Estimates for ideal, clean interfaces

With estimated r2SCAN+rVV10, we obtain for the cubic V3Ge(100)/orthorhombic Rb2PtS2(011) interface (remark: this method failed a lab check: work of separation) an ideal work of separation of 1.01 J m-2. Calculations on Pnma Nb2C(100) on Im-3m Ta(110) with estimated r2SCAN+rVV10 yield an ideal work of separation of 3.82 J m-2.